Neural-network predictions for real and hypothetical materials (not first-principles results)

ML-r²SCAN+rVV10 run on Li2MgCd4SiTe8 (space group I-4m2), (001) surface finished: ionization potential = 5.12 eV
ML-r²SCAN with HSE06 band edges run on ScAg on ZnO(10-10) (remark: this method failed a lab check) finished: electron barrier = -0.27 eV